1. Zr2Ag on GaN(0001): ML-r²SCAN specific interfacial energy -0.62 J/m^2
2. K2HgTeSe [P2_1/m, No. 11], Pt incorporated on the Hg sublattice: ML-HSE (remark: further charges may be stable) trap level Et − Ev (0/-) 1.12 eV